Learned estimates of DFT results for possibly hypothetical materials (not calculations):

| Compound | Space group | System | Method | Remark | Result |
|---|---|---|---|---|---|
| C15H13Br4NO4 | P-1, #2 | - | ML-r²SCAN+rVV10 | - | hole mass 8.9 m_e |
| Ba5Nd8Mn4O21 | I4/m | - | ML-r²SCAN+U | - | hole mass 24.5 m_e |
| SiScC2 | R-3m | (10-14) surface | ML-RPBE | - | adsorption energy of H by RPBE -1.10 eV |
| RhAu deposited on ZrO2 | - | - | ML-r²SCAN | a learned potential made the glass; this method failed a lab check | effective work function 4.88 eV |
| amorphous 59TeO2–28.2Ta2O5–12.8TiO2 (mol%) | - | - | ML-r²SCAN with HSE06's shift | a learned potential made the glass; this method failed a lab check | predicted Tauc gap 3.89 eV |
| Ag8AuTe6 | R-3 | (11-20) surface | ML-r²SCAN | - | adsorption energy of H by r2SCAN 0.10 eV |
| Ac3Co3Cu4Pt6Pb2 | P1, #1 | - | ML-r²SCAN | - | formation energy -0.45 eV per atom |
| tetragonal CoPt(101) grown on columbite CaNb2O6(110) | - | - | ML-r²SCAN+rVV10 | this method failed a lab check | work of separation 1.24 J/m² |
| Zr4NbAl3 | I4/mcm | (111) surface | ML-r²SCAN | - | work function 3.84 eV |
| Ti8NiSb2 (131) | C2/m, #12 | - | ML-r²SCAN | - | surface energy 1.59 J/m² |
| amorphous Ge54As10Te36 | - | - | ML-r²SCAN+rVV10 | a learned potential made the glass | Young's modulus 36.9 GPa |
| copper containing dissolved scandium at 650 kelvin | - | - | ML-r²SCAN | - | free energy of segregation to grain boundaries -0.81 eV |
| BaSi3 on amorphous HfSiO4 with 7 O/nm² between them | - | - | ML-r²SCAN | a learned potential made the glass; this method failed a lab check | effective work function 3.87 eV |
| Ru | P6_3/mmc, #194 | dilute Pd solute | ML-r²SCAN | - | heat of solution from its element 0.72 eV |
| Pb5Hf4ZrO15 | R3m, #160 | - | ML-r²SCAN0 | - | static dielectric constant 59.1 |
| CuZn2GaS4 | I-42m, #121 | - | ML-HSE | - | static dielectric constant 8.4 |